Surrogate-model predictions

| crystal | system | method | binding energy of the complex formed via Fe_i(+4) + Li_i(+1) → Fe_i–Li_i(+5) [eV] |
|---|---|---|---|
| monoclinic HfO2 | Fe_i-Li_i pair | surrogate HSE06 | -0.58 |